Estimated by a model fitted to DFT

Formula; Case; Functional; Migration barrier [eV]
4H-SiC; Y_C–V_C pair in charge state +3; ML-estimated r2SCAN; 5.42